# Properties predicted by machine learning for known or invented materials (not calculations)

[ML-r2SCAN meta-GGA] Ir6Nb3Zr (No. 11): plasma frequency = 2.86 eV
[ML-r2SCAN meta-GGA] Ca3Ni62Ge2IrRu (I-4m2): plasma frequency = 3.02 eV
[ML-r2SCAN meta-GGA] Sc4Si3 (No. 220): plasma frequency = 0.89 eV
[ML-r2SCAN meta-GGA] Ti4CSe5 (C2/m): plasma frequency = 2.37 eV
[ML-r2SCAN meta-GGA] Sc2Rh5InSi2 (P4/mbm): plasma frequency = 3.56 eV
[ML-r2SCAN meta-GGA] Zr4GaIn3 (I4/mmm): plasma frequency = 4.09 eV
[ML-r2SCAN meta-GGA] AuMnTiP (No. 129): plasma frequency = 2.93 eV
[ML-r2SCAN meta-GGA] Pt9Ti2Ge (No. 123): plasma frequency = 1.94 eV
[ML-r2SCAN meta-GGA] Mg2Ba3 (No. 127): plasma frequency = 2.10 eV
[ML-r2SCAN meta-GGA] Mg16AuOs12 (Cm): plasma frequency = 2.39 eV
[ML-r2SCAN meta-GGA] ZnSc2Si2 (No. 127): plasma frequency = 3.07 eV
[ML-r2SCAN meta-GGA] Ga2Sn4Ca (No. 125): plasma frequency = 4.32 eV
[ML-r2SCAN meta-GGA] NbZnMg2O6 (No. 14): plasma frequency = 1.16 eV
[ML-r2SCAN meta-GGA] WPbPt11Ga2Tb2 (No. 127): plasma frequency = 2.61 eV
[ML-r2SCAN meta-GGA] Pt10In6La3Ca3Sr2 (No. 25): plasma frequency = 3.14 eV
[ML-r2SCAN+rVV10] La3PbSn4Te8 (No. 166): plasma frequency = 2.25 eV
[ML-r2SCAN meta-GGA] La2CuAl3 (P63/mmc): plasma frequency = 3.35 eV
[ML-r2SCAN meta-GGA] RhBe2S4 (No. 2): plasma frequency = 1.99 eV
[ML-r2SCAN meta-GGA] GaRuMnV (No. 99): plasma frequency = 3.19 eV
[ML-r2SCAN meta-GGA] NiYMo2 (No. 123): plasma frequency = 4.87 eV
[ML-r2SCAN+rVV10] HoTe4 (No. 124): plasma frequency = 3.23 eV
[ML-r2SCAN+rVV10] Zr2N2Te (No. 194): plasma frequency = 1.81 eV
[ML-r2SCAN meta-GGA] Nb5Si2P (No. 140): plasma energy in r2SCAN = 4.16 eV
[ML-r2SCAN meta-GGA] FeTiHf (No. 74): plasma frequency = 3.04 eV
[ML-r2SCAN meta-GGA] LaCa2SiN (No. 123): plasma frequency = 0.72 eV
[ML-r2SCAN meta-GGA] Pb2Os5Na3 (No. 164): plasma frequency = 3.63 eV
[ML-r2SCAN meta-GGA] GaMg8 (No. 139): plasma frequency = 6.91 eV
[ML-r2SCAN meta-GGA] GaIn2Ca3 (No. 164): plasma frequency = 5.92 eV
[ML-r2SCAN meta-GGA] Ir6ScP2 (No. 123): plasma frequency = 4.28 eV
[ML-r2SCAN meta-GGA] Ag2Ni10In3Er6Ho4 (No. 65): plasma frequency = 3.06 eV
[ML-r2SCAN meta-GGA] YZn2S (No. 166): plasma frequency = 4.34 eV
[ML-r2SCAN meta-GGA] Zn5AgMn (No. 123): plasma frequency = 5.47 eV